Surrogate-model predictions

formula & theory & remark & interfacial work of separation [J/m²] \\
\hline
P63/mmc Zn(0001) on F-43m CdTe(110) & estimated r2SCAN+rVV10 & this method failed a lab check: work of separation & 0.44 \\
MgPd (111) (Pm-3m)/NbB2 (0001) (P6/mmm) interface & estimated r2SCAN+rVV10 & - & 3.48 \\